Within ML-r²SCAN, quasi-harmonic to first order, Sc2TiB6 in P6/mmm is found to have a mean linear thermal expansion coefficient at 300 K from r2SCAN of 5.9 ppm/K.
the BaSnO3/Na0.5K0.5SbO3 heterojunction, strained to SrTiO3 (001) was studied in an ML model of a dielectric-dependent hybrid+SOC (remark: this method failed a lab check), where its CBO (second layer relative to the first layer) equals -1.56 eV.